Surrogate-model predictions

ML-estimated r²SCAN+rVV10 run on I4/mmm TaNi2(110) on P-3m1 Pr2O2S(0001) (remark: this method failed a lab check: work of separation) finished: work of separation = 1.76 J/m²
ML-estimated r²SCAN+rVV10 run on P63/mmc WB2(0001) on R-3c LaAlO3(11-20) (remark: this method failed a lab check: work of separation) finished: work of separation = 1.9 J/m²
ML-estimated r²SCAN+rVV10 run on I41/amd Sn(100) on P63mc ZnS(10-10) [4H polytype] (remark: this method failed a lab check: work of separation) finished: work of separation = 0.53 J/m²
ML-estimated r²SCAN+rVV10 run on monoclinic Ta2O5 (100)/hexagonal WSe2 (0001) finished: work of separation = 0.41 J/m²